These calculated values have been blurred a little, so none is exact

According to approximate HSE, a C–O defect pair (C_P–O_P) in InP has a binding energy (positive if they attract) (Fermi level at the valence band's top) of 0.42 eV.
At the approximate HSE level, Lu on Hf's site next to Sr on Hf's site in monoclinic HfO2 (P21/c) (remark: the host may rearrange around Lu_Hf–Sr_Hf(+2); the host may rearrange around Lu_Hf–Sr_Hf(0)) shows a transition level above valence band (+2/0) of 0.21 eV.
At the approximate HSE level, a Zr–Zr defect pair (Zr_Si–Zr_Si) in α-quartz SiO2 (P3221) shows a transition level above valence band (0/-1) of 6.84 eV.
At the approximate HSE level, a Ge–O defect pair (Ge_Al–O_i) in alpha-Al2O3 (R-3c) shows a transition level above valence band (+1/-1) of 3.74 eV.
According to approximate r²SCAN, migration of the Mo interstitial in 4H-SiC (+1 charge state, unpaired electrons: 1) has a migration barrier (within the (0 0 1) plane) of 3.16 eV.
According to approximate HSE, an As–Mn defect pair (As_N–Mn_Ga) in GaN has a binding energy (positive if they attract) (As_N(0) + Mn_Ga(+1) → As_N–Mn_Ga(+1)) of 1.17 eV.
At the approximate HSE level, a Cl–N defect pair (Cl_Te–N_Te) in ZnTe (remark: the host may rearrange around Cl_Te–N_Te(-2)) shows a transition level above valence band (0/-2) of 2.12 eV.
According to approximate r²SCAN, migration of the Ti interstitial in rhombohedral LaAlO3 (+4 charge state) (remark: In r2SCAN a form with the displaced host atom further from the guest, or the host further rearranged, lies up to 0.3 eV below the lowest compact form) has a migration barrier (in all three dimensions) of 2.48 eV.
At the approximate HSE level, As on C's site next to O on C's site in C (Fd-3m) (remark: As_C–O_C(0) has rearranged away from the named sites) shows a binding energy (positive if they attract) (between neutral defects) of 4.93 eV.
According to approximate HSE, an Al–N defect pair (Al_In–N_O) in bixbyite In2O3 (remark: the host may rearrange around Al_In–N_O(+3)) has a transition level below conduction band (+3/+2) of 1.33 eV.
According to approximate HSE, a Mg–Si defect pair (Mg_B–Si_B) in hexagonal BN has a binding energy (positive if they attract) (between neutral defects) of 2.41 eV.
At the approximate r²SCAN level, migration of the Sn interstitial in ordered zinc-blende SiGe (+2 charge state) (remark: In r2SCAN, at the highest saddle, a mostly empty level lies below the host's valence edge, so the defect may not quite hold this charge there; At the highest saddle the closed shell isn't the lowest electronic state) shows a migration barrier (in all three dimensions) of 1.51 eV.
According to approximate HSE, Ca on Zr's site next to Ca on Zr's site in monoclinic ZrO2 (P21/c) (remark: the host may rearrange around Ca_Zr–Ca_Zr(-2); the host may rearrange around Ca_Zr(0)) has a binding energy (positive if they attract) (Ca_Zr(-2) + Ca_Zr(0) → Ca_Zr–Ca_Zr(-2)) of 1.17 eV.
At the approximate HSE level, a Mg–Zn defect pair (Mg_Al–Zn_Al) in AlN shows a binding energy (positive if they attract) (Mg_Al(-1) + Zn_Al(0) → Mg_Al–Zn_Al(-1)) of 0.27 eV.
At the approximate HSE level, a Cu–Sn defect pair (Cu_Zn–Sn_Zn) in ZnO shows a binding energy (positive if they attract) (Fermi level at the valence band's top) of -0.06 eV.
According to approximate r²SCAN, migration of the Sb interstitial in rhombohedral LiTaO3 (+5 charge state) has a migration barrier (within the (0 0 1) plane) of 4.36 eV.